Estimates, from a fitted model

Columns: ML-estimated band gap [eV]; ML-estimated thermal conductivity [W/(m K)]
BaK3Sc2S7H3, 3.0 1.0
Sr0.8Ba3.2As2S, 1.3 0.68
Cu2.1Zn1.03Ge0.42Si0.405Sn0.135Se4, 1.5 2.0
BaTb2Se4, 2.1 1.3
Er0.92Dy0.08V2BiO8, 2.7 2.2
Sb8F2O11, 3.3 1.6
Mo3Zn2S8, 1.3 4.3
PdSe1.6Te0.4, 0.52 2.6
Na0.75Ag0.25BiSO, 1.5 0.8
Sr0.54Cu0.46MnO3, 1.3 2.8
CaHN, 3.3 6.8
RhS3O9Cl3, 2.3 2.8
CrEr2Ca2Ba5O11, 2.8 1.3
SnSmCsSe4, 2.0 0.69
CuZrLiTe3, 0.46 1.1
CuIn0.08Ga0.92Te2, 1.3 4.8
NbAs3Se4 (P-43m), 1.2 1.6
Ba0.99Sr0.01V2TeO8, 2.5 1.5
SnGeBi2Se6, 0.58 0.62
Ag0.6Cu2.4PTe4, 0.65 1.4
H3.9Rb0.1Pb3C4Br4O4, 3.7 0.9
GaCl0.9Br0.1, 2.8 0.76
Ga3Dy2Sc3O12, 5.0 4.6
LiGa0.5In0.5Te2, 1.8 2.8
MgNa2SiS4 (R3c), 4.3 1.3
KCu4AsNb0.5S3.5, 1.8 0.77
Se0.95S0.05, 1.9 1.1
ZnBiSe, 0.63 1.7
Tl4Te3, 0.31 2.6
SmIn3S6, 1.1 1.0
Cs6Te11O36, 1.4 3.2
CsCo2Cl5, 3.5 1.0